Estimated by a model fitted to DFT

B1 MgO, Sc atom occupying a Mg lattice site complexed with an As atom occupying an O lattice site by ML-predicted DFT-HSE06 → binding energy of the complex (As_O^+ + Sc_Mg^+ → (As_O-Sc_Mg)^2+, positive means attraction) -0.3 eV
diamond-cubic Ge, Fe in an interstitial position complexed with substitutional Si by estimated DFT-HSE06 → binding energy of the complex (neutral defects, positive means attraction) 0.09 eV
2H-WSe2, Re atom occupying a W lattice site complexed with a Na atom occupying a W lattice site by ML-DFT-HSE06 → binding energy of the complex (Na_W^- + Re_W^+ → (Na_W-Re_W)^0, positive means attraction) 0.84 eV
wurtzite AlN [P63mc], Be on Al's site next to W on Al's site by ML-predicted DFT-HSE06 → binding energy of the complex (Be_Al^- + W_Al^0 → (Be_Al-W_Al)^-, positive means attraction) 0.16 eV
α-Al2O3 [R-3c, rhombohedral], H in an interstitial position complexed with a Fe atom occupying an Al lattice site by ML-DFT-HSE06 → binding energy of the complex (Fermi level in the middle of the gap, positive means attraction) 1.03 eV
c-Si, Li in an interstitial position complexed with Cr in an interstitial position by estimated DFT-HSE06 → binding energy of the complex (Fermi level at the valence band maximum, positive means attraction) -0.17 eV
zinc-blende GaAs, H in an interstitial position complexed with a C atom occupying an As lattice site by ML-estimated DFT-HSE06 → binding energy of the complex (C_As^- + H_i^+ → (C_As-H_i)^0, positive means attraction) 1.36 eV
bixbyite In2O3 [Ia-3], P on In's site next to Sc on In's site by surrogate DFT-HSE06 → binding energy of the complex (neutral defects, positive means attraction) 0.25 eV